Task: estimate the ML-HSE06 hybrid DFT result for CsNbSe3 (P-1).
Answer: predicted energy gap 0.84 eV

Q: What does ML-HSE06 hybrid DFT give for Cs2SbYS4 (Pmma)?
A: The predicted energy gap is 2.18 eV.

Q: What does ML-HSE06 hybrid DFT give for Ca9Mg3Nb2O16 (#47)?
A: The predicted energy gap is 1.06 eV.

Task: estimate the ML-DD-r2SCANH with spin-orbit coupling result for La4Zr3O12 (#1).
Answer: predicted energy gap 6.23 eV

Task: estimate the ML-HSE06 hybrid DFT result for Cr7Ni14Hg2TeS14 (#62).
Answer: predicted energy gap 0.00 eV

Task: estimate the ML-HSE06 hybrid DFT result for MnC10O2N8H8 (#2).
Answer: predicted energy gap 2.60 eV

Q: What does ML-HSE06 hybrid DFT give for C5H6TaClN4O6 (#2)?
A: The predicted energy gap is 4.02 eV.

Q: What does ML-HSE06 hybrid DFT give for Pb6Gd2Te3O18 (#147)?
A: The predicted energy gap is 3.61 eV.

Q: What does ML-DD-r2SCANH with spin-orbit coupling give for Cs4AsH (#15)?
A: The predicted energy gap is 1.44 eV.

Task: estimate the ML-HSE06 hybrid DFT result for neodymium cuprate (#139) (remark: 4f levels left out).
Answer: predicted energy gap 2.35 eV

Q: What does ML-HSE06 hybrid DFT give for KScTeSe (#164)?
A: The predicted energy gap is 1.44 eV.

Task: estimate the ML-HSE06 hybrid DFT result for AgSe2O5 (#15).
Answer: predicted energy gap 1.66 eV

Q: What does ML-HSE06 hybrid DFT give for RbScAl4CTeSe5 (#8)?
A: The predicted energy gap is 2.22 eV.

Task: estimate the ML-GW (G0W0@r2SCAN) result for YGa3O6 (#12).
Answer: predicted energy gap 5.52 eV

Task: estimate the ML-HSE06 hybrid DFT result for SrGaBiO4 (R-3).
Answer: predicted energy gap 4.36 eV

Q: What does ML-HSE06 hybrid DFT give for K2SnN2 (#122)?
A: The predicted energy gap is 2.20 eV.